Surrogate-model predictions

3C-SiC (space group F-43m), Cl on C's site next to interstitial Cu by ML-HSE => complex binding energy (Cl_C⁺¹ + Cu_i⁻¹ ⇌ (Cl_C-Cu_i)⁰, positive means attraction) 1.41 eV
GaN, C-Te pair (C_N–Te_N) by ML-predicted HSE => complex binding energy (neutral pair from neutral constituents, positive means attraction) 3.04 eV
Sc2O3 (space group Ia-3), Ta migration by the interstitial mechanism, bixbyite, charge +2 by ML-predicted r²SCAN => migration barrier 2.44 eV
HfO2 (space group Pca21), Sn on Hf's site next to W on Hf's site by estimated HSE => complex binding energy (Sn_Hf⁰ + W_Hf⁺² ⇌ (Sn_Hf-W_Hf)⁺², positive means attraction) 0.25 eV
beta-Ga2O3 (space group C2/m), K-N pair (K_i–N_i) by ML-HSE (remark: shallow levels aren't counted) => (+2/+1) level's depth below the conduction band minimum 2.2 eV
ZnO, interstitial Ru diffusion, charge state +4 by ML-r²SCAN => migration barrier 1.51 eV
beta-Si3N4, vacancy-Mn pair (V_N–Mn_i) by ML-HSE (remark: shallow levels aren't counted) => (+1/0) level relative to the valence band maximum 2.35 eV
rutile GeO2 (space group P42/mnm), Se on O's site next to interstitial Co by ML-HSE => complex binding energy (Se_O⁺¹ + Co_i⁺² ⇌ (Se_O-Co_i)⁺³, positive means attraction) -0.01 eV